# Neural-network predictions for materials that may not exist (not first-principles results)

Ba₃Ti₂Bi₃(0001) (No. 193) by an ML model of the study of adsorption in HSE06 (starting from r2SCAN's structures) => H adsorption energy (HSE06) -0.94 eV
Mo₃ZnAl₂(0001) (No. 164) by an ML model of the study of adsorption in HSE06+D4 (starting from r2SCAN's structures) => HSE06-D4 adsorption energy of OH -0.95 eV
MoBe₂(112) (No. 139) by an ML model of the study of adsorption in HSE06+D4 (starting from r2SCAN's structures) => HSE06-D4 adsorption energy of CO -2.55 eV
LaAl₂As₃(010) (No. 31) by an ML model of the study of adsorption in HSE06+D4 (starting from r2SCAN's structures) => ΔE_ads of S (HSE06-D4) -1.02 eV
Ga₂B₃(0001) (No. 194) by an ML model of the study of adsorption in HSE06 (starting from r2SCAN's structures) => adsorption energy E_ads of HCOO calculated with the HSE06 hybrid functional -1.18 eV
TmMoO4Br (C2/m), (001) surface by ML-r2SCAN => meta-GGA (r2SCAN) adsorption energy for *F 1.15 eV
Mg₆Ga₅Sn(010) (No. 65) by ML-RPBE => DFT-RPBE adsorption energy E_ads of H 0.08 eV
TlAg₄Se₆S₂(111) (No. 8) by ML-r2SCAN => meta-GGA (r2SCAN) adsorption energy for *F 0.13 eV